compound	functional	remark	electron barrier [eV]
ZnO(000-1) with a ZrGa2 overlayer	ML-r2SCAN with HSE06 band edges	this method failed a lab check	0.14
β-Ga2O3(001) with a PdSb overlayer	ML-r2SCAN with HSE06 band edges	this method failed a lab check	1.20